These calculated values have been blurred a little, so none is exact.

Method: approximate r²SCAN; property: binding energy (positive if they attract) (C_N(0) + F_i(0) → C_N–F_i(0)); structure: C on N's site next to interstitial F in wurtzite GaN (P63mc) (remark: C_N–F_i can rearrange into a lower defect; F_i can rearrange into a lower defect); value: about 1.94 eV.
Here the transition level above valence band (+2/0) for the H<sub>i</sub>–H<sub>i</sub> center in α-quartz SiO<sub>2</sub> (P3<sub>2</sub>21, #154) (remark: H_i–H_i(+2) is lower with its parts further apart) is given by approximate r²SCAN as 2.05 eV.
With approximate HSE06, the binding energy (positive if they attract) (Fermi level at mid-gap) for the Si<sub>As</sub>–Si<sub>As</sub> center in zinc-blende GaAs (F-43m, #216) is about -0.2 eV.
Applied to Be incorporated on Al or Ga sites at the AlAs/GaAs(001) heterojunction interface (impurity sheet density 0.78×10¹⁴ cm⁻²), approximate r²SCAN gives the segregation energy (from the interior of GaAs) as about 0.05 eV.
Using approximate HSE06, we find that the transition level above valence band (0/-2) for the In<sub>Hf</sub>–Y<sub>Hf</sub> center in m-HfO<sub>2</sub> (remark: the host may rearrange around In_Hf–Y_Hf(0)) is about 1.1 eV.
If approximate HSE06 is used for the Al<sub>Ge</sub>–Li<sub>i</sub> center in diamond-cubic Ge, the resulting binding energy (positive if they attract) (between neutral defects) is about 1.0 eV.
The approximate HSE06 value of the migration barrier (in all three dimensions) for vacancy-mediated fluorine diffusion on the nitrogen sublattice in zinc-blende BN (q = +3) (remark: The guest and the vacancy have formal charges of one sign, so they may repel, and be kept together only by the definition) is 6.02 eV.
For reference, the approximate r²SCAN segregation energy at the deepest site for Sr in Pd at 400 K is about -1.66 eV.
Note on the SiGe–a-Sr<sub>0.6</sub>Hf<sub>0.4</sub>O<sub>1.4</sub> interface (remark: a learned potential made the glass; this method failed its lab check): hole barrier with approximate r2SCAN with hybrid band edges is about 3.13 eV.
Our approximate r²SCAN estimate of the energy relative to the main interface site (as an interstitial, in the interior of Ge) for F as an interstitial at the interface of Ge on Si(001) (1.69×10¹⁴ per cm²) is 0.07 eV.
For the Ge/Si(110) heterojunction with Li incorporated interstitially at the interface (impurity sheet density 1.59×10¹⁴ cm⁻²), approximate HSE06 gives the segregation energy (from the interior of Ge) as 0.00 eV.
